Approximate values from a learned model for known or invented materials (not simulated directly).

Ca₃Mg₂Cu (space group P2/m) by ML-DFT-r2SCAN → predicted band gap 0.0 eV
GdCoSc₂ (space group Cmcm) by ML-DFT-r2SCAN → predicted band gap 0.0 eV
Ra2Cu2VF12 (space group P-1) by ML-r2SCAN+U+rVV10 → predicted band gap 1.3 eV
Ti18O17Br13 (space group Amm2) by ML-DFT-r2SCAN → predicted band gap 0.0 eV
Hf₂Zr₂CuAu (space group P4/mmm) by ML-DFT-r2SCAN → predicted band gap 0.0 eV
Hf₃Pt₂Zn₄ (space group C2/m) by ML-DFT-r2SCAN → predicted band gap 0.0 eV
TlTh₂I₅ (space group P1) by ML-r2SCAN+rVV10 → predicted band gap 0.1 eV
Pr₄Ga₃PdPt₂S₆ (space group Cmcm) by ML-DFT-r2SCAN (remark: 4f levels left out) → predicted band gap 0.0 eV